Rough figures, taken from calculations and perturbed at random.

System: a Σ9(221) grain boundary in Cu with C in hole 1 and C in hole 3 and O for its roomy atom; functional: approximate r2SCAN (Ansatz, on a learned potential's structure, mesh ang: 32); segregation energy per defect: about -1.0 eV.
Checked the approximate LDA (VASP, on a learned potential's structure, mesh ang: 32) segregation energy per defect for the Rh Σ11(113) GB with P substituted at its most open site and got about -0.67 eV.
Turning to the Σ5(310) grain boundary of Cu doped interstitially with P at site 1, the approximate r2SCAN (VASP, on a learned potential's structure, mesh ang: 32) segregation energy per defect amounts to about -0.7 eV.
Note that the approximate r2SCAN (Ansatz, on a learned potential's structure, mesh ang: 32) segregation energy per defect for a Σ11(332) GB in Rh (configuration 2) containing interstitial C (site 1) and H (site 2), with S and C substituting for Rh at the open and compressed sites, respectively is -0.33 eV.
In this work, the segregation energy per defect for a Σ5 twist (100) grain boundary in Co with F in hole 3 and C for its roomy atom and B for its tight atom at the approximate r²SCAN level is -1.24 eV.
Checked the approximate LDA (Quantum ESPRESSO, on a learned potential's structure) segregation energy per defect for a Σ11(113) grain boundary in Cu with S for its roomy atom, in a 2-fold cell and got 0.31 eV.
In approximate r2SCAN (Ansatz, on a learned potential's structure, mesh ang: 32), the segregation energy per defect associated with the S-doped Cu Σ19(331) grain boundary (large-volume substitutional site, 2× cell) is -0.7 eV.
According to approximate r2SCAN (VASP, on a learned potential's structure, coarse mesh), the segregation energy per defect for a (21-30) grain boundary in Ru with C in hole 1 equals about -1.8 eV.
For a Σ11(113) CSL boundary in Cu with C occupying interstice 1 in a 2-fold enlarged cell, the segregation energy per defect at the approximate r2SCAN (VASP, on a learned potential's structure, cutoff ev: 450, mesh ang: 32) level of theory is about -0.5 eV.
In approximate r2SCAN (Ansatz, relaxing), the segregation energy per defect associated with a Σ3(112) grain boundary in Cu with C in hole 1 and C in hole 3 and its roomy atom taken out and its tight atom taken out is -0.45 eV.
This section concerns a Σ5(210) grain boundary in Cu with C at interstitial site 1 (2-fold supercell), whose segregation energy per defect in approximate r2SCAN (Ansatz, on a learned potential's structure, mesh ang: 32) is -0.56 eV.
The table lists the approximate r2SCAN (VASP, on a learned potential's structure, cutoff ev: 450, mesh ang: 32) segregation energy per defect for the O-doped Ir Σ9(221) grain boundary (interstitial site 1) as about -1.2 eV.
In the case of a Σ3(112) grain boundary in Mo with O at interstitial site 1 and S at both the roomy and tight substitutional sites (6-fold supercell), the segregation energy per defect from approximate r²SCAN is about -1.56 eV.
According to approximate r2SCAN (VASP, on a learned potential's structure, grain ang: 15, mesh ang: 32, relaxed ang: 10), the segregation energy per defect for a Σ3(111) grain boundary in Mo with its roomy atom taken out equals about -2.79 eV.
When a Σ5 twist (100) grain boundary in Cu with S in hole 3 and C for its roomy atom and its tight atom taken out is treated with approximate r²SCAN, the segregation energy per defect is about -0.5 eV.
The approximate r2SCAN (Ansatz, on a learned potential's structure, coarse mesh) data give the segregation energy per defect for Mo Σ5(310) GB + S_i (site 1) + S_i (site 3) as about -2.5 eV.
Approximate r2SCAN (Ansatz, relaxing) predicts the segregation energy per defect for the Σ3(111) GB in Cu with one vacancy at the large-volume site and one at the small-volume site, in a 4× supercell to be 0.32 eV.
